Values estimated by a neural network for materials that may not exist (not simulated directly)

ML-r2SCAN+rVV10 gives amorphous Na0.55Si0.24B0.21O1.07 (remark: a learned potential made the glass) a mass per unit volume of 2.4 g/cm3.
ML-r2SCAN+rVV10 predicts that amorphous Ge36Zr24Al23Si17 oxide (remark: a learned potential made the glass) has a mass per unit volume of 3.9 g/cm3.
ML-r2SCAN+rVV10 predicts that amorphous Fe36Al33Nb31 oxide (remark: a learned potential made the glass) has a mass per unit volume of 4.4 g/cm3.
ML-r2SCAN+rVV10 gives amorphous Zn52W25Ge23 oxide (remark: a learned potential made the glass) a mass per unit volume of 5.6 g/cm3.
ML-r2SCAN+rVV10 gives amorphous In76Zr9Cu9Sn6 oxide (remark: a learned potential made the glass) a mass per unit volume of 6.7 g/cm3.
ML-DFT (r2SCAN) predicts that amorphous W0.4P0.28Cu0.18Nb0.14 (remark: a learned potential made the glass) has a mass per unit volume of 12.0 g/cm3.
ML-DFT (r2SCAN) predicts that amorphous Ni38B13W49 (remark: a learned potential made the glass) has a mass per unit volume of 15.0 g/cm3.
ML-DFT (r2SCAN) gives amorphous Fe57Ta16B12Y15 (remark: a learned potential made the glass) a mass per unit volume of 8.4 g/cm3.
ML-r2SCAN+rVV10 predicts that amorphous Hf0.66Y0.28Zr0.06O1.86 (remark: a learned potential made the glass) has a mass per unit volume of 8.1 g/cm3.
ML-r2SCAN+rVV10 predicts that amorphous Sn0.58Si0.23Zn0.14Ga0.05O1.84 (remark: a learned potential made the glass) has a mass per unit volume of 5.4 g/cm3.
ML-r2SCAN+rVV10 predicts that amorphous Ge43Te14Se34S9 (remark: a learned potential made the glass) has a mass per unit volume of 4.6 g/cm3.
ML-r2SCAN+rVV10 predicts that amorphous Hf0.38Ti0.26Zr0.25Al0.11O1.94 (remark: a learned potential made the glass) has a mass per unit volume of 6.5 g/cm3.
ML-r2SCAN+rVV10 gives amorphous La0.97Si0.03Ox (remark: a learned potential made the glass) a mass per unit volume of 6.2 g/cm3.
ML-r2SCAN+rVV10 predicts that amorphous Si0.79Y0.21Ox (remark: a learned potential made the glass) has a mass per unit volume of 2.9 g/cm3.
ML-DFT (r2SCAN) gives amorphous Co0.46Fe0.37P0.11C0.06 (remark: a learned potential made the glass) a mass per unit volume of 7.8 g/cm3.
ML-DFT (r2SCAN) gives amorphous Zn0.63Cu0.37 (remark: a learned potential made the glass) a mass per unit volume of 7.7 g/cm3.